Estimates, from a fitted model

Columns: ML-estimated band gap [electron volts]; ML-estimated Debye temperature [K]; ML-estimated formation energy [eV atom⁻¹]; ML-estimated bulk modulus [GPa]
MnBiSe0.04S1.96Cl (Pnma): 1.60 215 -0.83 45
Na1.85Tl0.15Te: 2.12 194 -0.98 21
GaP0.8Sb0.2: 1.79 389 -0.43 80
Cu2GeSe1.47S1.53: 1.32 276 -0.33 72
Ba2As0.9Bi1.1S5 (P21): 1.69 215 -1.26 34
Ho2Rb3I9: 3.51 111 -1.66 12
Na2S0.01Se0.99O4: 4.94 360 -1.60 39
Ca0.6Sr0.4I2: 5.53 132 -1.87 16
HoFe0.13Cr0.87O3: 2.59 515 -3.16 200
Ca3TaV2PO9: 1.39 479 -3.00 130
Cu1.5Ag0.5ZnSnSe4: 0.98 232 -0.47 58
Cs2.7Na0.3Sb: 1.17 110 -0.55 13
Ho0.15Gd1.85S3: 2.39 284 -2.33 80
Sn0.19In0.81Te: 0.48 163 -0.37 32
Ba0.991Nd0.009SnO3: 3.28 520 -2.59 170
Y3AlTe6: 1.24 201 -1.37 41